Q: What does ML-DFT (r2SCAN) give for AlCoRuNi in F-43m, #216?
A: The colour parameter L* is 81.

Task: estimate the ML-DFT (r2SCAN) result for Cu₄BaS₂ in P4₂/mnm, #136.
Answer: colour parameter L* 67

Task: estimate the ML-DFT (r2SCAN) result for ScCeGeSi₂ in Cmcm, #63.
Answer: colour parameter L* 77

Task: estimate the ML-DFT (r2SCAN) result for GaNiCaP₂ in I-4m2, #119.
Answer: colour parameter L* 70

Q: What does ML-DFT (r2SCAN) give for Y2IrZnN in P4/mmm?
A: The colour parameter L* is 76.

Task: estimate the ML-DFT (r2SCAN) result for Zr2MoSn in Fm-3m.
Answer: colour parameter L* 77

Q: What does ML-DFT (r2SCAN) give for Ga₄Ca₃La₂Ge in P-4m2, #115?
A: The colour parameter L* is 78.

Q: What does ML-DFT (r2SCAN) give for RhRu₄Sc₅ in P4/mmm, #123?
A: The colour parameter L* is 69.